{"formula": "(101)-oriented U2CuIn8 surface", "sg": "Amm2, orthorhombic", "xc": "ML-r2SCAN", "average surface stress (fxx + fyy)/2 (positive in tension) [N/m]": 0.86}
{"formula": "Sr3Ta6Si4S26", "sg": "P-62m", "xc": "ML-r2SCAN", "largest gap in the phonon spectrum [cm^-1]": 74}
{"formula": "Au3Sn5", "sg": "Cmcm, orthorhombic", "xc": "ML-r2SCAN", "intensity reflection coefficient at 550 nm [%]": 76.2}
{"formula": "GeF2 (101) (P2_12_12_1) deposited on La2O3 (01-11) (P-3m1)", "xc": "ML-r²SCAN+rVV10", "shortest interatomic distance across the interface [Å]": 1.83}